KTa0.5Nb0.5O3/CaSnO3 on LaAl0.5Ga0.5O3(001) / an ML model of a dielectric-dependent hybrid with spin–orbit coupling (remark: this method failed a lab check) / CBO (second layer − the first layer) 1.41 eV
F-43m AlAs(110) on Amm2 KNbO3(100) / ML-r2SCAN+rVV10 with HSE06 band edges / VBO (film − the substrate) 2.85 eV